Surrogate-model predictions

Crystal  Method  Remark  Work of separation [J/m²]
orthorhombic ZrPtGe(001) deposited on orthorhombic RuB<sub>2</sub>(100)  ML-r2SCAN+rVV10  -  3.55
Al(111) in contact with TaN-terminated Ta<sub>2</sub>N(−12−11) (ε-Fe2N type)  ML-r2SCAN+rVV10  this method has passed no lab check, and failed one on pairs that react  3.03
I4/m Nb5Se4(100) on Imma BaPbO3(001)  ML-r2SCAN+rVV10  this method failed a lab check: work of separation  2.14
Im-3m Nb(111) on P63/mmc PtSb(10-11)  ML-r2SCAN+rVV10  -  4.23
cubic NbRh<sub>3</sub>(100) deposited on cubic PtIn<sub>2</sub>(110)  ML-r2SCAN+rVV10  -  3.18
P63/mmc Co(10-10) on Pm-3m Ca3BiN(100)  ML-r2SCAN+rVV10  this method failed a lab check: work of separation  1.81
cubic HfMo<sub>2</sub>(100) deposited on tetragonal WO<sub>3</sub>(001)  ML-r2SCAN+rVV10  this method failed a lab check: work of separation  3.43
cubic Li(111) deposited on cubic SmRh(100)  ML-r2SCAN+rVV10  -  2.47